Estimated by a model fitted to DFT

surrogate r2SCAN+rVV10 run on Cmcm zirconium disilicide (001)/Fm-3m magnesium selenide (100) (remark: this method failed a lab check: work of separation) finished: work of separation = 0.8 J/m²
surrogate r2SCAN+rVV10 run on P4/nmm zirconium silicon selenide (001)/Fm-3m thorium mononitride (100) finished: work of separation = 1.94 J/m²
surrogate r2SCAN+rVV10 run on Pm-3m FeCo(110) on Pnma Pt3Ge2(100) finished: work of separation = 3.55 J/m²
surrogate r2SCAN+rVV10 run on P6_3/mmc ruthenium(10-10)/P6_3/mmc rhodium monotelluride (10-10) finished: work of separation = 2.39 J/m²
surrogate r2SCAN+rVV10 run on Fm-3m TbAs(100) on Fd-3m YRh2(110) finished: work of separation = 2.5 J/m²
surrogate r2SCAN+rVV10 run on P42/n Zr3Ge(100) on C2/m Sr2Ru3O10(10-1) finished: work of separation = 6.2 J/m²
surrogate r2SCAN+rVV10 run on P6_3/mmc copper scandium oxide (10-10)/P6_3/mmc ScAl3C3(0001) finished: work of separation = 1.54 J/m²
surrogate r2SCAN+rVV10 run on Pm-3m TbHg(111)/Fm-3m lithium antimonide (111) (remark: this method failed a lab check: work of separation) finished: work of separation = 1.33 J/m²
surrogate r2SCAN+rVV10 run on P-3m1 ZrTe2(0001) on I41/amd ThSiO4(110) (remark: this method failed a lab check: work of separation) finished: work of separation = 0.27 J/m²
surrogate r2SCAN+rVV10 run on Cmcm Pd3Te2(010)/P4_2/mnm molybdenum dioxide (001) finished: work of separation = 1.32 J/m²
surrogate r2SCAN+rVV10 run on P6_222 tantalum digermanide (10-10)/F-43m zinc telluride (110) (remark: this method failed a lab check: work of separation) finished: work of separation = 1.08 J/m²
surrogate r2SCAN+rVV10 run on Cmcm titanium disilicide (010)/Pnma Sr3GeO(010) (remark: this method failed a lab check: work of separation) finished: work of separation = 1.53 J/m²